1. CrCu₃Au₁₂ (space group P4/mmm): ML-DFT (r2SCAN) absorption of a small sphere in water (700 to 1350 nm) 2.24 μm²/μm³
2. BaNi2Ir (space group R3m): ML-DFT (r2SCAN) absorption of a small sphere in water (700 to 1350 nm) 4.14 μm²/μm³
3. CoVSi₂ (space group P2₁/m): ML-DFT (r2SCAN) absorption of a small sphere in water (700 to 1350 nm) 4.12 μm²/μm³
4. BaSrBi₄ (space group P4/mmm): ML-DFT (r2SCAN) absorption of a small sphere in water (700 to 1350 nm) 4.45 μm²/μm³
5. Sr₂ScTi₃Al₁₈ (space group P-3m1): ML-DFT (r2SCAN) absorption of a small sphere in water (700 to 1350 nm) 4.18 μm²/μm³
6. TbMgCo₂Ge₂ (space group P4mm): ML-DFT (r2SCAN) absorption of a small sphere in water (700 to 1350 nm) 6.88 μm²/μm³
7. Sr8PtTe2 (space group Immm): ML-DFT (r2SCAN) absorption of a small sphere in water (700 to 1350 nm) 11.4 μm²/μm³
8. La₄YSb₅ (space group I4/m): ML-r2SCAN+rVV10 absorption of a small sphere in water (700 to 1350 nm) 4.81 μm²/μm³
9. Al₃Bi₅Sb₁₀ (space group Cmcm): ML-r2SCAN+rVV10 absorption of a small sphere in water (700 to 1350 nm) 2.87 μm²/μm³
10. LiRh₃C (space group Pm-3m): ML-DFT (r2SCAN) absorption of a small sphere in water (700 to 1350 nm) 4.76 μm²/μm³
11. Ti₈Pd₂Pt (space group Cmcm): ML-DFT (r2SCAN) absorption of a small sphere in water (700 to 1350 nm) 3.75 μm²/μm³
12. Ca₅PdIn₄ (space group P4/mmm): ML-DFT (r2SCAN) absorption of a small sphere in water (700 to 1350 nm) 5.19 μm²/μm³
13. HfMn₃Ga₂ (space group P-3m1): ML-DFT (r2SCAN) absorption of a small sphere in water (700 to 1350 nm) 5.62 μm²/μm³
14. BaNi2As (space group P3m1): ML-DFT (r2SCAN) absorption of a small sphere in water (700 to 1350 nm) 6.60 μm²/μm³
15. Sr₄GaIrRu₄ (space group Pmmn): ML-DFT (r2SCAN) absorption of a small sphere in water (700 to 1350 nm) 5.16 μm²/μm³
16. Ti₅Co₆Ir₂Pd₃Pt₄ (space group P4/mmm): ML-DFT (r2SCAN) absorption of a small sphere in water (700 to 1350 nm) 2.74 μm²/μm³